Calculated results with some random noise added

{"formula": "baddeleyite-type HfO2", "case": "nearest-neighbor pair of a Li atom at an interstitial site and C at an O site", "xc": "approximate HSE06", "remark": "C_O–Li_i(+5) may not be converged", "E(+5/+1) − E_VBM [eV]": 2.81}